Si₂RuAu₃ [P4/mmm, #123]
functional: ML-r2SCAN
lowest Drude plasma frequency: 4.27 eV

Mg₇Mn₄Sn₈RhAu₄ [R3̄m, #166]
functional: ML-r2SCAN
lowest Drude plasma frequency: 2.99 eV

ZrHg₃ [P6₃/mmc, #194]
functional: ML-r2SCAN
lowest Drude plasma frequency: 3.92 eV

Sc2RhIrGa [P4/nmm]
functional: ML-r2SCAN
lowest Drude plasma frequency: 2.31 eV